Zr-Zn compound Zr3Zn [Pm-3m, cubic], Zn and Zr on each other's sites, charge: 0 by ML-r2SCAN => E_f (close antisite pair) 1.17 eV
manganese phosphide (Mn3P) [Pm-3n, cubic], Mn and P on each other's sites, charge: 0 by ML-r2SCAN => E_f (close antisite pair) 2.31 eV
La3Hf5Ga3Si6 [P63/mcm], Si and Hf on each other's sites, charge: 0 by ML-r2SCAN => E_f (close antisite pair) 3.40 eV
Mg3Ag2Hg [P-3m1], Mg and Hg on each other's sites, charge: 0 by ML-r2SCAN+rVV10 => E_f (close antisite pair) 0.37 eV
Sr3LuBiAs2O11 [C2], Lu and Bi on each other's sites, charge: 0 by ML-r2SCAN => E_f (close antisite pair) 0.12 eV
CaFe3Ge4O12 [Im-3, cubic], Fe and Ge on each other's sites, charge: 0 by ML-r2SCAN+U => E_f (close antisite pair) 0.97 eV
Zr2Ni2Si3 [Cmcm], Ni and Si on each other's sites, charge: 0 by ML-r2SCAN => E_f (close antisite pair) 1.66 eV
lanthanum yttrium silver antimonide (La7YAg8Sb16) [P4mm, tetragonal], Ag and Sb on each other's sites, charge: 0 by ML-r2SCAN => E_f (close antisite pair) 1.43 eV
Ga4As3P [P-6m2, hexagonal], As and Ga on each other's sites, charge: 0 by ML-r2SCAN+rVV10 => E_f (close antisite pair) 2.65 eV
Cu2MnGeSe4 [I-42m, tetragonal], Cu and Mn on each other's sites, charge: 0 by ML-r2SCAN => E_f (close antisite pair) 0.20 eV
La-Pd-Ca compound LaPd2Ca2 [I4/mmm, tetragonal], Pd and Ca on each other's sites, charge: 0 by ML-r2SCAN => E_f (close antisite pair) 2.20 eV
calcium indium chromium oxide (Ca3InCrO6) [R-3c, rhombohedral], Cr and In on each other's sites, charge: 0 by ML-r2SCAN+U => E_f (close antisite pair) 1.37 eV
Sr-Au-Sn compound SrAuSn [P-6m2, hexagonal], Au and Sn on each other's sites, charge: 0 by ML-r2SCAN => E_f (close antisite pair) 0.55 eV
Zr-Ni-Pt compound Zr3NiPt2 [Cmcm, orthorhombic], Ni and Pt on each other's sites, charge: 0 by ML-r2SCAN => E_f (close antisite pair) 0.27 eV
PrReSn [P-62m], Re and Sn on each other's sites, charge: 0 by ML-r2SCAN => E_f (close antisite pair) 2.45 eV
double perovskite NaLaFeWO6, La and Na on each other's sites, charge: 0 by ML-r2SCAN+U => E_f (close antisite pair) 0.74 eV
rubidium chromium bismuth oxide (RbCrBi4O8) [R3m, rhombohedral], Rb and Cr on each other's sites, charge: 0 by ML-r2SCAN+U => E_f (close antisite pair) 3.29 eV
Mo6PtGe [Pm-3], Mo and Pt on each other's sites, charge: 0 by ML-r2SCAN => E_f (close antisite pair) 0.80 eV
Pd-Au-Ni compound Pd5AuNi [P4/mmm, tetragonal], Au and Pd on each other's sites, charge: 0 by ML-r2SCAN => E_f (close antisite pair) 0.07 eV
La-Ir-Pt compound La3IrPt [C2/m, monoclinic], Ir and Pt on each other's sites, charge: 0 by ML-r2SCAN => E_f (close antisite pair) 0.04 eV
Lu15ScBi2Se8O19 [P-1, triclinic], Lu and Sc on each other's sites, charge: 0 by ML-r2SCAN => E_f (close antisite pair) 0.00 eV
Mn5Cu8 [R3m], Cu and Mn on each other's sites, charge: 0 by ML-r2SCAN => E_f (close antisite pair) -0.22 eV
Ca4In2Te2Se5 [P4/mbm, tetragonal], Ca and In on each other's sites, charge: 0 by ML-r2SCAN+rVV10 => E_f (close antisite pair) 1.89 eV
Co2NiPt [Cmcm], Co and Pt on each other's sites, charge: 0 by ML-r2SCAN => E_f (close antisite pair) 0.23 eV